ThO2 (110)/Au (001) interface / ML-r2SCAN+rVV10 with HSE06 band edges / ΦBn 4.01 eV
InGaSb (In fraction 0.125)/In0.1875Al0.625Ga0.1875As0.4375Sb0.5625 heterojunction on a (001) In0.75Al0.25As substrate / ML-HSE06 + spin-orbit coupling (remark: this method failed a lab check) / valence band step from In0.1875Al0.625Ga0.1875As0.4375Sb0.5625 to In0.125Ga0.875Sb 0.66 eV
IrO2 (100) contact on Cu3VSe4 (100) / ML-r2SCAN+rVV10 with HSE06 band edges (remark: this method failed a lab check) / ΦBn 0.94 eV
Au (100) contact on Gd3NbO7 (010) / ML-r2SCAN+rVV10 with HSE06 band edges (remark: this method failed a lab check; 4f levels left out) / ΦBn 2.32 eV
amorphous W0.5Hf0.27Ni0.23 / ML-r2SCAN (remark: a learned potential made the glass) / energy of formation ΔEf 0.14 eV atom⁻¹
hexagonal Hf4AlN2 (space group P63/mmc) / ML-r2SCAN / ρ(300 K) 37.8 uOhm cm
amorphous Se0.42Si0.3Sb0.28 / ML-r2SCAN+D3 (remark: a learned potential made the glass) / predicted bandgap without tail states 1.46 eV
Gd3Ga2O7 (space group P2), (100) surface, from the bulk band edges / ML-r2SCAN / valence band maximum below the vacuum level 3.89 eV
BaS2 (space group C2/c), Ba migration by the vacancy mechanism, charge: 1, path: the easiest / ML-r2SCAN on a learned potential's paths / migration barrier 0.86 eV
rhombohedral Ba2ZnC6O6N6 (space group R-3) / ML-HSE06 / high-frequency dielectric constant ε∞ 3.25
ML PtTe2/Mo (111) / ML-r2SCAN+rVV10 with HSE06 band edges (remark: this method failed a lab check) / ΦBn 1.14 eV
monoclinic Mg2CdZnTe4 (space group P21/c) / ML-r2SCAN+rVV10 / predicted VBM–CBM gap 2.25 eV
amorphous Ta0.86Hf0.1B0.04Ox / ML-r2SCAN+rVV10 (remark: a learned potential made the glass) / ρ 7.50 g/cm^3
tetragonal NaBaHgSb (space group P4/nmm), antimony vacancy (VSb), growth conditions most conducive to defect formation / ML-r2SCAN+rVV10 with HSE06 band edges (remark: further charges may be stable) / formation energy for EF in the middle of the band gap 0.98 eV
rhombohedral Sr3Cd3Se4O2 (space group R-3m) / ML-r2SCAN+rVV10 / formation energy per atom -1.79 eV atom⁻¹
triclinic Be2Ag18O3F13 (space group P-1) / ML-HSE06 / predicted VBM–CBM gap 0.00 eV
rhombohedral Li2CrO4 (space group R-3), (21-31) surface plane, from the bulk band edges / ML-r2SCAN / valence band maximum below the vacuum level 7.55 eV
monoclinic Tc5RuSb (space group P21/m) / ML-r2SCAN / modulus of rigidity (G) 101 GPa
cubic TiFeRuSn (space group F-43m), temp. 300 K / ML-r2SCAN / isotope-pure lattice thermal conductivity (LTC) 19.3 W m⁻¹ K⁻¹
Zr3Co gate on a-HfO2, with 2 interfacial O atoms per nm² / ML-r2SCAN (remark: a learned potential made the glass) / unrelaxed Wad 3.66 J/m^2
cubic Cd3ZnSe4 (space group P-43m), indium substitutional on cadmium (InCd) / ML-HSE06 (remark: further charges may be stable) / E(1+/0) - E_VBM 1.70 eV
amorphous Si0.54Sc0.39B0.07O1.77 / ML-r2SCAN+rVV10 (remark: a learned potential made the glass) / Young's modulus 79 GPa
monolayer SnS on Cu(111) / ML-r2SCAN+rVV10 / work per unit area to rigidly separate the interface 1.05 J/m^2
amorphous Si0.6La0.33Ba0.07O1.76 / ML-r2SCAN+rVV10 (remark: a learned potential made the glass) / ρ 4.14 g/cm^3
amorphous Te0.67Ge0.26S0.07 / an ML model of a learned potential / ρ 5.12 g/cm^3
orthorhombic Rb5OICl2 (space group Immm) / ML-r2SCAN+rVV10 / predicted VBM–CBM gap 1.21 eV
cubic Cd3Al2Ge3O12 (space group Ia-3d), (110) surface plane / ML-r2SCAN / surface energy 1.69 J/m^2
amorphous Mg54Si46 oxynitride with 48% N / ML-r2SCAN+rVV10 (remark: a learned potential made the glass) / ρ 2.89 g/cm^3
Co3Rh (space group P63/mmc), (10-10) surface / ML-r2SCAN / work function 4.73 eV
ScIn3Ir2O10 (space group Fd-3m), (210) surface / ML-r2SCAN / valence band maximum below the vacuum level 5.00 eV
orthorhombic Mg5Ga2P (space group Pbam) / ML-r2SCAN / plasma frequency 4.28 eV
MgO (110)/Fe (110) interface / ML-r2SCAN+rVV10 with HSE06 band edges / ΦBn 2.78 eV